Learned estimates of DFT results for materials that may not exist (not simulated directly).

compound & space group & method & interband ε2 (1 eV) \\
\hline
BaAu10Ga2 & R-3c & ML-DFT (r2SCAN) & 52.3 \\
orthorhombic La6Pd5Ag & Immm, No. 71 & ML-DFT (r2SCAN) & 7.5 \\
cubic RhAuSn & F-43m, No. 216 & ML-DFT (r2SCAN) & 17.4 \\
orthorhombic CsSn6Te10Au2 & Ibam, No. 72 & ML-DFT (r2SCAN) & 8.5 \\
YRuAu & P4/nmm & ML-DFT (r2SCAN) & 28.5 \\
SrIrAg3 & Cmcm & ML-DFT (r2SCAN) & 26.2 \\
ScZn2Pt3 & P-3m1 & ML-DFT (r2SCAN) & 26.6 \\
LT-TbTiGe & - & ML-DFT (r2SCAN) & 18.5 \\
orthorhombic Ga3Ir & Cmmm, No. 65 & ML-DFT (r2SCAN) & 18.8 \\
tetragonal YLaAuZn & P4mm, No. 99 & ML-DFT (r2SCAN) & 39.5 \\
Zr2Co6C & Fm-3m & ML-DFT (r2SCAN) & 24.3 \\
tetragonal HfZrRh2Ga2Y2 & P-4m2, No. 115 & ML-DFT (r2SCAN) & 31.0 \\
monoclinic Fe8Ga2Sb & C2/m, No. 12 & ML-DFT (r2SCAN) & 28.9 \\
tetragonal Sr2YPt4Sn3 & P-4m2, No. 115 & ML-DFT (r2SCAN) & 29.5 \\
ZrTi5C5 & C2/m & ML-DFT (r2SCAN) & 23.8 \\
tetragonal MoCuAu & I4mm, No. 107 & ML-DFT (r2SCAN) & 44.0 \\